Estimates only: a machine-learned model predicted what each named method would give, and no value below is a calculation or measurement. Some random noise has been added.

With exchange and correlation described by ML-HSE06, the binding energy (positive if they attract) (between neutral defects) for the silver–fluorine complex (Ag(i)–F(i)) in quartz-type GeO2 is about 3.89 eV.
For a system consisting of an extra Mn atom between lattice sites held at the In4V complex in diamond cubic silicon, the ML-HSE06 interstitial binding energy (relative to the existing neutral cluster and a distant neutral interstitial, positive if bound) is about 1.9 eV.
According to ML-r2SCAN, the film-substrate work of separation (including relaxation, with the impurity remaining on the surface where it is more stable) for the interface between Nb(110) and ZrO2(101) (tetragonal zirconia structure) containing N at an areal density of 5.9 nm^-2 (remark: not checked against measurements) equals 1.7 J/m².
The minimum segregation energy (interface minus semiconductor interior, at the most favourable site) for interstitial Sc placed at the VGe2-on-SiGe(110) interface (remark: an idealized interface), according to ML-r2SCAN, is -3.1 eV.
The ML-r2SCAN prediction for the interface segregation energy (referenced to the dopant inside the semiconductor, negative if the best interface site attracts it) of Se occupying one Si site at an interface site in the VN/Si(110) stack (remark: an idealized interface) is -0.7 eV.
Estimated work of separation (relaxed, with the impurity staying on whichever surface gives the lower energy) for TiAl(101) on YF3(010) (β-YF3 structure) with 1.4e15 F atoms per square centimetre where the two meet (remark: this method failed a lab check: a work of adhesion's change between two substrates) (ML-r²SCAN+rVV10): 0.44 J/m².
In the case of the Mn–H complex (Mn_Cu–H_i) in copper(I) oxide (Pn-3m), the pair binding energy (positive if bound) for neutral pair from neutral constituents from ML-HSE06 is 1.9 eV.
The relaxed separation work (lower of the values for leaving the impurity on the film or on the substrate) for Zr-ended ZrB2(0001) (aluminium diboride structure) covered first with 2.9e14 atoms/cm² of Zr and then with Sb(0001) (remark: this method has passed no lab check, and failed one on pairs that react), according to ML-r²SCAN+rVV10, is about 3.2 J/m².
For a system consisting of a substitutional La atom paired with a substitutional La atom in Si, the ML-HSE06 complex binding energy for neutral pair from neutral constituents (energy released on pairing) is 1.92 eV.
System: the Mg(0001)/MgO(001) (rock salt structure) junction incorporating 11.4 atoms/nm² of Mn (remark: this method failed a lab check: a work of adhesion's change between two substrates); functional: ML-r²SCAN+rVV10; work of separation: 1.1 J/m².
ML-HSE06 association energy (neutral pair from neutral constituents, energy released on pairing) for O-site S complexed with a Ta interstitial defect in ferroelectric orthorhombic hafnia: about 1.24 eV.
[ML-r²SCAN+rVV10] The relaxed separation energy per unit area for Cu(111) on MoSi-ended Mo3Si(001) (A15 structure) with 11.6 Ti atoms per square nanometre where the two meet (remark: this method has passed no lab check, and failed one on pairs that react) is 3.7 J/m².
The short answer is that the ML-r2SCAN dopant segregation energy (best interface site relative to the semiconductor interior, negative if the interface is preferred) for Bi occupying one Si site at the buried interface of HfSi2-covered SiGe(100) (remark: an idealized interface) is about -1.48 eV.
